Surrogate-model predictions

{"formula": "silicon", "case": "first-neighbour pair formed by Cr at a site normally held by Si and one Cu atom in an interstitial position", "xc": "estimated HSE06", "association energy for Cr_Si(0) + Cu_i(+1) → Cr_Si–Cu_i(+1) [eV]": 0.5}
{"formula": "θ-Al2O3", "case": "C replacing an O atom next to a vacant Al site", "xc": "estimated HSE06", "pair binding energy (C_O(0) + v_Al(-3) → C_O–v_Al(-3)) [eV]": 0.19}
{"formula": "wurtzite GaN", "case": "nearest-neighbor pair of a Be_i interstitial and a Si_Ga substitution", "xc": "estimated HSE06", "binding energy (Fermi level at mid-gap) [eV]": -0.97}
{"formula": "m-HfO2", "case": "Be occupying one Hf site next to a vacancy on the O sublattice", "xc": "estimated HSE06", "pair binding energy (Be_Hf(-2) + v_O(0) → Be_Hf–v_O(-2)) [eV]": 0.25}